Predictions of a model fitted to DFT

ML-HSE06+SOC run on InAs/AlₓGa₁₋ₓAs (x = 0.875) heterojunction, pseudomorphic on GaAs(001) (remark: this method failed a lab check) finished: VBO (InAs relative to Al₀.₈₇₅Ga₀.₁₂₅As) = 0.82 eV
ML-HSE06+SOC run on Si₁₋ₓGeₓ (x = 0.75)/AlAs₁₋ₓPₓ (x = 0.375) heterojunction, pseudomorphic on Si(001) (remark: this method failed a lab check) finished: VBO (Si₀.₂₅Ge₀.₇₅ relative to AlAs₀.₆₂₅P₀.₃₇₅) = 1.16 eV
ML-HSE06+SOC run on InₓAl₁₋ₓAs (x = 0.1875)/GaAs heterojunction, pseudomorphic on InAs(001) (remark: this method failed a lab check) finished: VBO (In₀.₁₈₇₅Al₀.₈₁₂₅As relative to GaAs) = -0.50 eV
ML-HSE06+SOC run on Al₀.₆₈₇₅Ga₀.₃₁₂₅As₀.₅P₀.₅/AlₓGa₁₋ₓP (x = 0.25) heterojunction, pseudomorphic on GaP(001) (remark: this method failed a lab check) finished: VBO (Al₀.₆₈₇₅Ga₀.₃₁₂₅As₀.₅P₀.₅ relative to Al₀.₂₅Ga₀.₇₅P) = 0.14 eV
ML-HSE06+SOC run on In₀.₉₃₇₅Al₀.₀₆₂₅As₀.₅P₀.₅/In₀.₃₁₂₅Al₀.₆₈₇₅As₀.₃₁₂₅P₀.₆₈₇₅ heterojunction, pseudomorphic on InP(001) (remark: this method failed a lab check) finished: VBO (In₀.₉₃₇₅Al₀.₀₆₂₅As₀.₅P₀.₅ relative to In₀.₃₁₂₅Al₀.₆₈₇₅As₀.₃₁₂₅P₀.₆₈₇₅) = 0.25 eV
ML-HSE06+SOC run on In0.5Al0.125Ga0.375P/AlAs on In0.375Al0.625As(001) (remark: this method failed a lab check) finished: VBO (In₀.₅Al₀.₁₂₅Ga₀.₃₇₅P relative to AlAs) = 0.04 eV
ML-HSE06+SOC run on MgS₁₋ₓSeₓ (x = 0.75)/InₓGa₁₋ₓAs (x = 0.1875) heterojunction, pseudomorphic on InP(110) (remark: this method failed a lab check) finished: VBO (MgS₀.₂₅Se₀.₇₅ relative to In₀.₁₈₇₅Ga₀.₈₁₂₅As) = -2.03 eV
ML-HSE06+SOC run on In0.5625Al0.25Ga0.1875As/MgS on GaAs(001) (remark: this method failed a lab check) finished: VBO (In₀.₅₆₂₅Al₀.₂₅Ga₀.₁₈₇₅As relative to MgS) = 2.54 eV
ML-HSE06+SOC run on Zn0.4375Cd0.5625Se/MgSe on Al0.5625Ga0.4375Sb(001) (remark: this method failed a lab check) finished: VBO (Zn₀.₄₃₇₅Cd₀.₅₆₂₅Se relative to MgSe) = 0.82 eV
ML-HSE06+SOC run on Hg0.375Zn0.625S/Al0.0625Ga0.9375As0.875Sb0.125 on GaAs(001) (remark: this method failed a lab check) finished: VBO (Hg₀.₃₇₅Zn₀.₆₂₅S relative to Al₀.₀₆₂₅Ga₀.₉₃₇₅As₀.₈₇₅Sb₀.₁₂₅) = -1.22 eV
ML-HSE06+SOC run on InₓGa₁₋ₓSb (x = 0.1875)/CdS₁₋ₓTeₓ (x = 0.25) heterojunction, pseudomorphic on InP(001) (remark: this method failed a lab check) finished: VBO (In₀.₁₈₇₅Ga₀.₈₁₂₅Sb relative to CdS₀.₇₅Te₀.₂₅) = 1.54 eV
ML-HSE06+SOC run on CdTe/AlAs0.125Sb0.875 on InAs(001) (remark: this method failed a lab check) finished: VBO (CdTe relative to AlAs₀.₁₂₅Sb₀.₈₇₅) = -0.12 eV